Values estimated by a neural network

Ir3Al (space group I4/mcm), neutral Ir vacancy, Ir-rich by ML-DFT (r2SCAN) => unrelaxed defect formation energy 1.97 eV
TlAlN2 (space group Pmc21), neutral N vacancy, N-rich by ML-DFT (r2SCAN) => unrelaxed defect formation energy 1.66 eV
V2IrC (space group Aea2, #41), neutral C-site vacancy, C-rich by ML-DFT (r2SCAN) => unrelaxed defect formation energy 1.97 eV
Sn5Ge3 (space group P63/mcm), neutral Sn vacancy, Sn-rich by ML-DFT (r2SCAN) => unrelaxed defect formation energy 1.28 eV